ZnCdSe (Zn content 18.75%)/InAsP (P content 68.75%) interface, (001) orientation, at the in-plane lattice constant of GaAs by ML-HSE06 with spin–orbit coupling (remark: this method failed a lab check) => barrier height for holes going from the first layer to the second layer -0.5 eV
Al0.5625Ga0.4375As0.5625P0.4375/GaP on GaAs(001) by ML-HSE06 with spin–orbit coupling (remark: this method failed a lab check) => barrier height for holes going from the first layer to the second layer -0.2 eV
In₀.₁₂₅Ga₀.₈₇₅As₀.₇₅Sb₀.₂₅/ZnMgSe (Zn content 18.75%) interface, (110) orientation, at the in-plane lattice constant of InAs by ML-HSE06 with spin–orbit coupling (remark: this method failed a lab check) => barrier height for holes going from the first layer to the second layer 1.9 eV
Al₀.₈₁₂₅Ga₀.₁₈₇₅As₀.₂₅Sb₀.₇₅/AlGaSb (Al content 81.25%) interface, (001) orientation, at the in-plane lattice constant of GaSb by ML-HSE06 with spin–orbit coupling (remark: this method failed a lab check) => barrier height for holes going from the first layer to the second layer -0.1 eV
Cd₀.₂₅Mg₀.₇₅Se₀.₆₈₇₅Te₀.₃₁₂₅/Al₀.₄₃₇₅Ga₀.₅₆₂₅As₀.₃₁₂₅Sb₀.₆₈₇₅ interface, (001) orientation, at the in-plane lattice constant of Hg₀.₂₅Mg₀.₇₅Se by ML-HSE06 with spin–orbit coupling (remark: this method failed a lab check) => barrier height for holes going from the first layer to the second layer -1.3 eV
GaAs/Zn₀.₁₂₅Mg₀.₈₇₅S₀.₈₇₅Se₀.₁₂₅ interface, (001) orientation, at the in-plane lattice constant of GaAs by ML-HSE06 with spin–orbit coupling (remark: this method failed a lab check) => barrier height for holes going from the first layer to the second layer 2.3 eV
AlGaAs (Al content 93.75%)/InGaAs (In content 6.25%) interface, (110) orientation, at the in-plane lattice constant of GaAs by ML-HSE06 with spin–orbit coupling (remark: this method failed a lab check) => barrier height for holes going from the first layer to the second layer -0.6 eV
AlP0.625Sb0.375/In0.125Ga0.875As on InP(001) by ML-HSE06 with spin–orbit coupling (remark: this method failed a lab check) => barrier height for holes going from the first layer to the second layer -0.2 eV
AlGaN (Al content 62.5%)/ZnO interface, (0001) orientation, at the in-plane lattice constant of ZnO by ML-HSE06 with spin–orbit coupling (remark: this method failed a lab check) => barrier height for holes going from the first layer to the second layer -0.3 eV
Al₀.₂₅Ga₀.₇₅As₀.₉₃₇₅P₀.₀₆₂₅/HgZnSe (Hg content 6.25%) interface, (110) orientation, at the in-plane lattice constant of GaAs by ML-HSE06 with spin–orbit coupling (remark: this method failed a lab check) => barrier height for holes going from the first layer to the second layer 0.7 eV
In0.125Ga0.875Sb/Si0.03125Ge0.96875 on InP0.5625Sb0.4375(110) by ML-HSE06 with spin–orbit coupling (remark: this method failed a lab check) => barrier height for holes going from the first layer to the second layer -0.2 eV
InAsSb (Sb content 25%)/In₀.₆₈₇₅Ga₀.₃₁₂₅As₀.₉₃₇₅Sb₀.₀₆₂₅ interface, (001) orientation, at the in-plane lattice constant of In₀.₈₇₅Al₀.₁₂₅As by ML-HSE06 with spin–orbit coupling (remark: this method failed a lab check) => barrier height for holes going from the first layer to the second layer 0.2 eV
ZnCdSe (Zn content 87.5%)/InGaP (In content 43.75%) interface, (001) orientation, at the in-plane lattice constant of GaAs by ML-HSE06 with spin–orbit coupling (remark: this method failed a lab check) => barrier height for holes going from the first layer to the second layer -0.4 eV
HgMgS (Hg content 12.5%)/Cd₀.₃₁₂₅Mg₀.₆₈₇₅S₀.₉₃₇₅Se₀.₀₆₂₅ interface, (110) orientation, at the in-plane lattice constant of ZnSe by ML-HSE06 with spin–orbit coupling (remark: this method failed a lab check) => barrier height for holes going from the first layer to the second layer -0.1 eV
SiGe (Ge content 15.625%)/SiGe (Ge content 53.125%) interface, (110) orientation, at the in-plane lattice constant of Si by ML-HSE06 with spin–orbit coupling (remark: this method failed a lab check) => barrier height for holes going from the first layer to the second layer -0.4 eV
In₀.₁₈₇₅Ga₀.₈₁₂₅As₀.₅₆₂₅P₀.₄₃₇₅/InGaAs (In content 31.25%) interface, (001) orientation, at the in-plane lattice constant of GaAs by ML-HSE06 with spin–orbit coupling (remark: this method failed a lab check) => barrier height for holes going from the first layer to the second layer -0.3 eV
InAlAs (In content 37.5%)/In₀.₅Al₀.₅As₀.₃₇₅P₀.₆₂₅ interface, (001) orientation, at the in-plane lattice constant of GaAs by ML-HSE06 with spin–orbit coupling (remark: this method failed a lab check) => barrier height for holes going from the first layer to the second layer 0.3 eV
AlP/GaAs0.6875P0.3125 on GaAs(001) by ML-HSE06 with spin–orbit coupling (remark: this method failed a lab check) => barrier height for holes going from the first layer to the second layer -0.8 eV
In₀.₆₂₅Al₀.₃₇₅As₀.₇₅P₀.₂₅/SiGe (Ge content 78.125%) interface, (001) orientation, at the in-plane lattice constant of Si₀.₂₅Ge₀.₇₅ by ML-HSE06 with spin–orbit coupling (remark: this method failed a lab check) => barrier height for holes going from the first layer to the second layer -0.5 eV
Sb/AlGaAs (Al content 75%) interface, (110) orientation, at the in-plane lattice constant of Ge by ML-HSE06 with spin–orbit coupling (remark: this method failed a lab check) => barrier height for holes going from the first layer to the second layer 1.6 eV
InGaP (In content 50%)/Al₀.₈₇₅Ga₀.₁₂₅As₀.₅₆₂₅P₀.₄₃₇₅ interface, (001) orientation, at the in-plane lattice constant of GaSb by ML-HSE06 with spin–orbit coupling (remark: this method failed a lab check) => barrier height for holes going from the first layer to the second layer 0.1 eV
In₀.₁₂₅Ga₀.₈₇₅As₀.₈₁₂₅P₀.₁₈₇₅/InAlP (In content 62.5%) interface, (001) orientation, at the in-plane lattice constant of GaAs by ML-HSE06 with spin–orbit coupling (remark: this method failed a lab check) => barrier height for holes going from the first layer to the second layer 0.6 eV
In₀.₀₆₂₅Al₀.₀₆₂₅Ga₀.₈₇₅Sb/AlGaSb (Al content 43.75%) interface, (001) orientation, at the in-plane lattice constant of In₀.₂₅Al₀.₇₅As by ML-HSE06 with spin–orbit coupling (remark: this method failed a lab check) => barrier height for holes going from the first layer to the second layer 0.2 eV
SiGe (Ge content 18.75%)/GeSn (Sn content 12.5%) interface, (001) orientation, at the in-plane lattice constant of Si by ML-HSE06 with spin–orbit coupling (remark: this method failed a lab check) => barrier height for holes going from the first layer to the second layer -1.1 eV